{"formula": "Bi2K8Te", "sg": "Immm, orthorhombic", "xc": "ML-r²SCAN+rVV10 and r²SCAN", "hole polaron effective mass [m_e]": 3.8}
{"formula": "Sb2OS2", "sg": "P-1", "xc": "ML-r²SCAN+rVV10 and r²SCAN", "hole polaron effective mass [m_e]": 2.33}
{"formula": "O3RhSc", "sg": "R3c, rhombohedral", "xc": "ML-r²SCAN", "hole polaron effective mass [m_e]": 3.7}
{"formula": "AlMnO6Sc2", "sg": "P1, triclinic", "xc": "ML-r²SCAN", "hole polaron effective mass [m_e]": 7.3}
{"formula": "O16Sn7Ti", "sg": "P1, triclinic", "xc": "ML-r²SCAN", "hole polaron effective mass [m_e]": 4.6}
{"formula": "AlMoO6Y", "sg": "P312, trigonal", "xc": "ML-r²SCAN", "hole polaron effective mass [m_e]": 7.3}
{"formula": "Br3Co", "sg": "C2/m, monoclinic", "xc": "ML-r²SCAN+rVV10 and r²SCAN", "hole polaron effective mass [m_e]": 2.04}
{"formula": "Li2O10Si3Sn", "sg": "Immm, orthorhombic", "xc": "ML-r²SCAN", "hole polaron effective mass [m_e]": 14.3}
{"formula": "AsLiTe2", "sg": "R-3, rhombohedral", "xc": "ML-r²SCAN+rVV10 and r²SCAN", "hole polaron effective mass [m_e]": 0.99}
{"formula": "Ba28Br8Cl10N14Nb", "sg": "C2/c, monoclinic", "xc": "ML-r²SCAN+rVV10 and r²SCAN", "hole polaron effective mass [m_e]": 4.7}
{"formula": "TiSn7C8", "sg": "Cm", "xc": "ML-r²SCAN", "hole polaron effective mass [m_e]": 0.76}
{"formula": "HgLa2S4", "sg": "Fd-3m, cubic", "xc": "ML-r²SCAN", "hole polaron effective mass [m_e]": 1.92}
{"formula": "Mg2PSe", "sg": "Cmmm, orthorhombic", "xc": "ML-r²SCAN+rVV10 and r²SCAN", "hole polaron effective mass [m_e]": 0.89}
{"formula": "CuS2Sc", "sg": "P21/c, monoclinic", "xc": "ML-r²SCAN", "hole polaron effective mass [m_e]": 0.68}
{"formula": "Ba2InKO4", "sg": "C2/m, monoclinic", "xc": "ML-r²SCAN", "hole polaron effective mass [m_e]": 7.6}
{"formula": "Ca5S6Sr", "sg": "C2/m, monoclinic", "xc": "ML-r²SCAN+rVV10 and r²SCAN", "hole polaron effective mass [m_e]": 1.22}
{"formula": "Na8Be4Si3GeSe16", "sg": "P2/c", "xc": "ML-r²SCAN+rVV10 and r²SCAN", "hole polaron effective mass [m_e]": 2.30}
{"formula": "Ag4Ca2InO8ReTe", "sg": "P-1, triclinic", "xc": "ML-r²SCAN", "hole polaron effective mass [m_e]": 2.64}
{"formula": "BrGdS", "sg": "Pmmn, orthorhombic", "xc": "ML-r²SCAN+rVV10 and r²SCAN", "hole polaron effective mass [m_e]": 1.76}
{"formula": "Ca3Ga2N4", "sg": "C2/c, monoclinic", "xc": "ML-r²SCAN", "hole polaron effective mass [m_e]": 1.10}
{"formula": "AgGeLa3S7", "sg": "P63, hexagonal", "xc": "ML-r²SCAN", "hole polaron effective mass [m_e]": 1.82}
{"formula": "AgLa3Se7Si", "sg": "P63, hexagonal", "xc": "ML-r²SCAN", "hole polaron effective mass [m_e]": 1.37}
{"formula": "Ba2N3V", "sg": "Cmce, orthorhombic", "xc": "ML-r²SCAN", "hole polaron effective mass [m_e]": 2.82}
{"formula": "Bi6Br2I9PtY3", "sg": "I212121, orthorhombic", "xc": "ML-r²SCAN+rVV10 and r²SCAN", "hole polaron effective mass [m_e]": 1.41}